Estimated by a model fitted to DFT

At the ML-predicted r2SCAN+rVV10 level, Li (110) bonded to SrF2 (111) (fluorite structure) (remark: this method failed a lab check: a work of adhesion's change between two substrates) shows an ideal work of separation (W_sep) of 0.52 J/m².
According to ML-predicted r2SCAN+rVV10, a PtSi (100) (Pnma)/SrSn (001) (Cmcm) stack has a separation work of 1.96 J/m².
According to ML-predicted r2SCAN+rVV10, a Sm2O2Se (01-11) (P-3m1)/SrMoO4 (001) (I4_1/a) stack has a separation work of 0.76 J/m².
At the ML-predicted r2SCAN+rVV10 level, a PdTe2 (0001) (P-3m1)/Zr3GeO8 (001) (I-42m) stack (remark: this method failed a lab check: work of separation) shows a separation work of 0.4 J/m².
At the ML-predicted r2SCAN+rVV10 level, a Pt3Ge (112) (I4/mcm)/K (110) (Im-3m) stack shows a separation work of 1.72 J/m².
At the ML-predicted r2SCAN+rVV10 level, a TaSb2 (001) (C2/m)/ZnTiO3 (10-14) (R-3) stack (remark: this method failed a lab check: work of separation) shows a separation work of 1.83 J/m².
According to ML-predicted r2SCAN+rVV10, Zr (0001) bonded to Pd-terminated PdCoO2 (0001) (delafossite structure) (remark: this method has passed no lab check, and failed one on pairs that react) has an ideal work of separation (W_sep) of 5.9 J/m².
According to ML-predicted r2SCAN+rVV10, P63/mmc Ti3SiC2(0001) on Fddd Ag2SeO4(001) (remark: this method failed a lab check: work of separation) has a separation work of 6.01 J/m².
According to ML-predicted r2SCAN+rVV10, F-43m CdS(110) on Fm-3m K2Te(110) has a separation work of 0.63 J/m².
At the ML-predicted r2SCAN+rVV10 level, Cmcm NaAlF4(010) on Pbcm TlF(100) shows a separation work of 0.2 J/m².
At the ML-predicted r2SCAN+rVV10 level, a K (111) (Im-3m)/KF (100) (Fm-3m) stack (remark: this method failed a lab check: work of separation) shows a separation work of 0.16 J/m².
According to ML-predicted r2SCAN+rVV10, La (111) bonded to ThO2 (110) (fluorite structure) (remark: this method failed a lab check: a work of adhesion's change between two substrates) has an ideal work of separation (W_sep) of 1.46 J/m².
According to ML-predicted r2SCAN+rVV10, P6/mmm TiB2(0001) on Pnma FeB(001) has a separation work of 5.64 J/m².
At the ML-predicted r2SCAN+rVV10 level, a Ho (10-11) (P6_3/mmc)/GdSb (100) (Fm-3m) stack shows a separation work of 2.12 J/m².
According to ML-predicted r2SCAN+rVV10, Sc(0001) on ZrO2(001) (baddeleyite structure) (remark: this method failed a lab check: a work of adhesion's change between two substrates) has an ideal work of separation (W_sep) of 2.68 J/m².
According to ML-predicted r2SCAN+rVV10, P42/mnm IrO2(110) on I4/mmm Rb2CaH4(001) (remark: this method failed a lab check: work of separation) has a separation work of 0.66 J/m².